Estimates from a network trained on simulations for known or invented materials (not simulated directly)

ML-r2SCAN+U run on FeP3O9 (space group Cc), at 300 K finished: lattice thermal conductivity including grain-boundary scattering (100 nm grains) = 1.73 W/(m·K)
ML-r²SCAN run on Be3AlN3 (space group R-3), at 300 K finished: lattice thermal conductivity including grain-boundary scattering (100 nm grains) = 16.4 W/(m·K)
ML-r2SCAN+rVV10 run on InGaSb4S8F2 (space group P1), at 300 K finished: lattice thermal conductivity including grain-boundary scattering (100 nm grains) = 0.71 W/(m·K)
ML-r2SCAN+U run on CdNiO8P2Sr (space group No. 5), at T = 300 K finished: lattice thermal conductivity including grain-boundary scattering (100 nm grains) = 1.59 W/(m·K)